# A fitted model's guesses for possibly hypothetical materials (not calculations)

(011)-oriented GeTeSe$_4$ surface (space group Cmcm, No. 63)
functional: ML-RPBE
RPBE ΔE$_{ads}$(*H): 0.27 eV

(010)-oriented VMo surface (space group Cmmm, No. 65)
functional: ML-r2SCAN
DFT-r2SCAN H$_2$O adsorption energy: -0.79 eV

BaGeP2 (space group I-42d), (001) surface
functional: ML-RPBE
RPBE ΔE$_{ads}$(*H): -0.06 eV

Li4CoFeS4 (space group P1), (-111) surface
functional: ML-RPBE
RPBE ΔE$_{ads}$(*H): 0.26 eV